Machine-learning estimates, not calculations

P6₃/mcm Sc₅Ge₃(0001)/R-3m KPrTe₂(0001) / estimated r²SCAN+rVV10 (remark: this method failed a lab check: work of separation) / separation work 0.66 J/m²
Fm-3m TaN(100)/I-42d CdSnP₂(101) / estimated r²SCAN+rVV10 (remark: this method failed a lab check: work of separation) / separation work 1.28 J/m²
Pm-3m PrCd(100)/R-3m CuRhO₂(01-12) / estimated r²SCAN+rVV10 (remark: this method failed a lab check: work of separation) / separation work 3.78 J/m²
Pm-3m TiRe(111)/Pm-3m TiRu(111) / estimated r²SCAN+rVV10 / separation work 7.26 J/m²